Calculated results with some random noise added

compound & symmetry & case & theory & result \\
\hline
α-Al2O3 & R-3c & Ca on Al's site next to Ti on Al's site & approximate HSE06 & energy lowering upon pairing, Ca_Al(-1) + Ti_Al(+1) → Ca_Al–Ti_Al(0) 0.8 eV \\
monoclinic HfO2 & - & Nb_Hf substitution & approximate HSE06 & +1/0 thermodynamic level (from VBM) 3.94 eV \\